About these data: all values are estimated by a machine-learned model of the named method and are neither calculated nor measured. Some random noise has been added.

The surrogate r2SCAN+rVV10 value of the relaxed separation work for the interface between RuAl(110) and fluorite-type CaF2(110) containing a sheet density of 1.2e15 H atoms per cm² (remark: this method failed a lab check: a work of adhesion's change between two substrates) is about 0.57 J/m².
Within surrogate r2SCAN, the relaxed interfacial work of separation for Cr(110) in contact with Si2N2O(110) (sinoite structure) across an interface containing 12.5 O atoms per square nanometre (remark: not checked against measurements) comes to 1.0 J/m².
Turning to Co(0001)/Ti-ended tetragonal perovskite-type PbTiO3(100) with Ti at 4.6 atoms per nm² between film and substrate (remark: not checked against measurements), the surrogate r2SCAN relaxed work of separation (impurity left on the energetically preferred surface) amounts to 2.7 J/m2.
The predicted relaxed film-substrate work of separation for an interface holding a sheet density of 3.6e14 S atoms per cm² between Pt(111) and YF3(010) (β-YF3 structure) (remark: not checked against measurements), using surrogate r2SCAN, is 0.22 J/m².
With the surrogate r2SCAN functional, the relaxed separation energy per unit area for the CoAl(110)/baddeleyite-type ZrO2(-111) interface after the addition of a sheet density of 1.3e15 Al atoms per cm² (remark: not checked against measurements) works out to 0.9 J/m².
Modelling Au(111)/zinc blende-type SiC(110) with an amount of N equivalent to 0.92 ML between film and substrate (remark: not checked against measurements) with surrogate r2SCAN, one finds that the relaxed separation work (lower of the values for leaving the impurity on the film or on the substrate) is 0.2 J/m2.
For the Zn(0001)/TiSi2(001) (C49 structure) stack with 12.7 Al atoms per square nanometre between the layers (remark: not checked against measurements), the surrogate r2SCAN relaxed interfacial work of separation is 1.5 J/m2.
Applied to Al(001) on Mg-ended cubic perovskite-type KMgF3(001) with 8.9 O atoms per square nanometre trapped beneath the film (remark: not checked against measurements), surrogate r2SCAN gives the impurity-modified work of separation as about 0.79 J/m².
